Formula, Functional, Remark, W_sep [J/m2]
interface between Ru(0001) and WC-terminated W₂C(110), ML-r2SCAN+rVV10, this method failed a lab check, 5.0
interface between Mo(110) and LaPO₄(001), ML-r2SCAN+rVV10, this method failed a lab check, 1.1
In(101) on YB6(111) (calcium hexaboride structure), ML-r2SCAN+rVV10, this method failed a lab check, 1.0
interface between Pd(001) and YB-terminated YB₂(112̄1), ML-r2SCAN+rVV10, this method failed a lab check, 4.2